Estimated by a model fitted to DFT

With estimated r²SCAN+rVV10, we obtain for the cubic SrMg(100)/rhombohedral GeTe(11-20) interface (remark: this method failed a lab check: work of separation) a work of separation of 1.51 J/m².